# Predictions of a model fitted to DFT for known or invented materials (not calculations)

ML-hybrid DFT (HSE06) predicts that the point defect $\mathrm{V_{Cl}}$ in GaSeCl (Pnnm) (remark: further charges may be stable) has a (+1/0) level relative to the valence band maximum of 2.07 eV.
ML-r2SCAN with HSE06 band edges gives V on Sn's site in Cu2MgSnS4 (I-42m) (remark: further charges may be stable) a (+1/0) level relative to the valence band maximum of 0.36 eV.
ML-r2SCAN with HSE06 band edges gives N vacancy in MgSiN2 (Pna21) (remark: further charges may be stable) a (+1/0) level relative to the valence band maximum of 3.74 eV.
ML-DD-RSH-CAM predicts that the point defect $\mathrm{O_{As}}$ in arsenic trisulfide (P$\bar{1}$) (remark: further charges may be stable) has a (+1/0) level relative to the valence band maximum of 0.95 eV.
ML-r2SCAN with HSE06 band edges predicts that the point defect $\mathrm{H_{i}}$ in KTl$_{2}$In$_{3}$Te$_{2}$Se$_{4}$ (I4/mcm) (remark: further charges may be stable) has a (+1/0) level relative to the valence band maximum of 1.12 eV.
ML-DD-RSH-CAM predicts that the point defect $\mathrm{H_{i}}$ in Tl$_{5}$I$_{4}$Cl (I$\bar{4}$3m) (remark: further charges may be stable) has a (+1/0) level relative to the valence band maximum of 1.92 eV.
ML-DD-RSH-CAM gives O on Bi's site in S3BiO3 (C2/m) (remark: further charges may be stable) a (+1/0) level relative to the valence band maximum of 0.68 eV.
ML-hybrid DFT (HSE06) predicts that the point defect $\mathrm{F_{S}}$ in CuScS$_{2}$ (P3m1) (remark: further charges may be stable) has a (+1/0) level relative to the valence band maximum of 1.87 eV.
ML-hybrid DFT (HSE06) gives the point defect $\mathrm{S_{Cu}}$ in CuRhSiS$_{4}$ (Imma) (remark: further charges may be stable) a (+1/0) level relative to the valence band maximum of 0.78 eV.
ML-r2SCAN with HSE06 band edges predicts that the point defect $\mathrm{V_{N}}$ in C$_{9}$H$_{20}$Br$_{5}$N (I$\bar{4}$) (remark: further charges may be stable) has a (+1/0) level relative to the valence band maximum of 1.19 eV.
ML-r2SCAN with HSE06 band edges gives the point defect $\mathrm{V_{In}}$ in silver indium selenide (I$\bar{4}$2d) (remark: further charges may be stable) a (+1/0) level relative to the valence band maximum of 0.26 eV.
ML-r2SCAN with HSE06 band edges gives the point defect $\mathrm{V_{O}}$ in GdSc$_{3}$O$_{6}$ (P2$_{1}$/m) (remark: further charges may be stable) a (+1/0) level relative to the valence band maximum of 3.99 eV.
ML-hybrid DFT (HSE06) predicts that the point defect $\mathrm{Li_{Mg}}$ in Te$_{2}$Mg$_{2}$GeSi (P4mm) (remark: further charges may be stable) has a (+1/0) level relative to the valence band maximum of 0.07 eV.
ML-r2SCAN with HSE06 band edges gives La on Sc's site in LaScO2Se (P21/m) (remark: further charges may be stable) a (+1/0) level relative to the valence band maximum of 0.21 eV.
ML-r2SCAN with HSE06 band edges gives the point defect $\mathrm{Na_{Ge}}$ in NaGeVSe$_{3}$ (P1) (remark: further charges may be stable) a (+1/0) level relative to the valence band maximum of 0.21 eV.
ML-r2SCAN with HSE06 band edges gives the point defect $\mathrm{Br_{Se}}$ in thorium oxyselenide (P4/nmm) (remark: further charges may be stable) a (+1/0) level relative to the valence band maximum of 1.61 eV.
ML-hybrid DFT (HSE06) predicts that the point defect $\mathrm{H_{i}}$ in YSc$_{3}$Se$_{6}$ (P2$_{1}$/m) (remark: further charges may be stable) has a (+1/0) level relative to the valence band maximum of 1.12 eV.
ML-DD-RSH-CAM predicts that W on Nb's site in Nb2Pd3Se8 (Pbam) (remark: further charges may be stable) has a (+1/0) level relative to the valence band maximum of 0.86 eV.
ML-hybrid DFT (HSE06) gives the point defect $\mathrm{V_{Pt}}$ in platinum dioxide (Pca2$_{1}$) (remark: further charges may be stable) a (+1/0) level relative to the valence band maximum of 0.52 eV.
ML-hybrid DFT (HSE06) predicts that the point defect $\mathrm{S_{i}}$ in Be$_{2}$SSe (I$\bar{4}$2d) (remark: further charges may be stable) has a (+1/0) level relative to the valence band maximum of 0.57 eV.
ML-r2SCAN with HSE06 band edges predicts that the point defect $\mathrm{Nd_{Zn}}$ in Zn$_{2}$Si$_{2}$As$_{3}$P (C2) (remark: further charges may be stable; 4f levels left out) has a (+1/0) level relative to the valence band maximum of 1.57 eV.
ML-DD-RSH-CAM gives N vacancy in CaZrN2 (P4/nmm) (remark: further charges may be stable) a (+1/0) level relative to the valence band maximum of 2.34 eV.
ML-hybrid DFT (HSE06) gives the point defect $\mathrm{Ta_{Cu}}$ in copper tantalum telluride (P$\bar{4}$3m) (remark: further charges may be stable) a (+1/0) level relative to the valence band maximum of 0.71 eV.
ML-r2SCAN with HSE06 band edges predicts that Si on Ga's site in Ga2AsP (P-4m2) (remark: further charges may be stable) has a (+1/0) level relative to the valence band maximum of 1.83 eV.